IrGe on O-terminated diamond(001)
functional: ML-r²SCAN with HSE06 band edges
remark: this method failed a lab check
E$_{c}$ − E$_{F}$ at the interface: 3.20 eV

titanium diantimonide/gallium nitride (10-10) interface
functional: ML-r²SCAN with HSE06 band edges
remark: this method failed a lab check
E$_{c}$ − E$_{F}$ at the interface: 0.47 eV

Hf5Si3 on Si(111), with segregated Sc
functional: ML-r²SCAN with HSE06 band edges
remark: this method failed a lab check
E$_{c}$ − E$_{F}$ at the interface: 0.34 eV

Fe$_{3}$Pt/germanium(001) interface
functional: ML-r²SCAN with HSE06 band edges
remark: this method failed a lab check
E$_{c}$ − E$_{F}$ at the interface: 0.58 eV

TaNi$_{2}$/aluminum antimonide (001) interface
functional: ML-r²SCAN with HSE06 band edges
remark: this method failed a lab check
E$_{c}$ − E$_{F}$ at the interface: 1.03 eV

RuGa/silicon(111) interface
functional: ML-r²SCAN with HSE06 band edges
remark: this method failed a lab check
E$_{c}$ − E$_{F}$ at the interface: 0.64 eV

TiPt$_{3}$/SiGe(001) interface
functional: ML-r²SCAN with HSE06 band edges
remark: this method failed a lab check
E$_{c}$ − E$_{F}$ at the interface: 0.74 eV

ScCu/cadmium selenide (0001) interface
functional: ML-r²SCAN with HSE06 band edges
remark: this method failed a lab check
E$_{c}$ − E$_{F}$ at the interface: -0.50 eV

ZrRuSi/6H-SiC(000-1) interface
functional: ML-r²SCAN with HSE06 band edges
remark: this method failed a lab check
E$_{c}$ − E$_{F}$ at the interface: 1.12 eV

ScPt3 on Si(110), with segregated Al
functional: ML-r²SCAN with HSE06 band edges
remark: this method failed a lab check
E$_{c}$ − E$_{F}$ at the interface: 0.63 eV

Y3Si5 on SiGe(110)
functional: ML-r²SCAN with HSE06 band edges
remark: this method failed a lab check
E$_{c}$ − E$_{F}$ at the interface: 0.67 eV

lanthanum monogermanide/zinc sulfide (110) interface
functional: ML-r²SCAN with HSE06 band edges
remark: this method failed a lab check
E$_{c}$ − E$_{F}$ at the interface: 0.89 eV